Surrogate-model predictions

[surrogate r²SCAN+rVV10] HfN(100) [Fm-3m] on LaOBr(001) [P4/nmm] (remark: this method failed a lab check: work of separation): ideal work of separation = 0.6 J m⁻²
[surrogate r²SCAN+rVV10] CuPd(110)/corundum-structured In2O3(0001) stack (remark: this method failed a lab check: a work of adhesion's change between two substrates): ideal work of separation = 1.58 J m⁻²
[surrogate r²SCAN+rVV10] Ca(111) on B-ended ScB2(11−21) (aluminium diboride structure) (remark: this method has passed no lab check, and failed one on pairs that react): ideal work of separation = 2.64 J m⁻²
[surrogate r²SCAN+rVV10] Mo3Ga(110) [Pm-3n] on Ti3AlN(100) [Pm-3m]: ideal work of separation = 3.72 J m⁻²
[surrogate r²SCAN+rVV10] La(111)/Nb-terminated NbB2(0001) stack (remark: this method has passed no lab check, and failed one on pairs that react): ideal work of separation = 3.07 J m⁻²
[surrogate r²SCAN+rVV10] SeO2(100) [P4_2/mbc] on B(10-11) [R-3m]: ideal work of separation = 1.55 J m⁻²
[surrogate r²SCAN+rVV10] P6/mmm YSi2(11-20) on Immm K2PtS2(011) (remark: this method failed a lab check: work of separation): ideal work of separation = 0.42 J m⁻²
[surrogate r²SCAN+rVV10] I4/mmm TiGa3(101) on R-3m Bi(01-12): ideal work of separation = 1.49 J m⁻²
[surrogate r²SCAN+rVV10] FePt(100) [P4/mmm] on Sr2Sn(001) [Pnma] (remark: this method failed a lab check: work of separation): ideal work of separation = 2.3 J m⁻²
[surrogate r²SCAN+rVV10] Ni(110) [Fm-3m] on P2O5(100) [Pnma] (remark: this method failed a lab check: work of separation): ideal work of separation = 0.57 J m⁻²
[surrogate r²SCAN+rVV10] AuZn(110) [Pm-3m] on ThGe(100) [Fm-3m]: ideal work of separation = 1.91 J m⁻²
[surrogate r²SCAN+rVV10] Sn(101) [I4_1/amd] on Sr4P2O(001) [I4/mmm] (remark: this method failed a lab check: work of separation): ideal work of separation = 1.02 J m⁻²